Learned estimates of DFT results for materials that may not exist (not simulated directly)

compound  space group  theory  modulus of rigidity (G) [GPa]
Mg4N  Pm-3m  ML-r²SCAN  37.2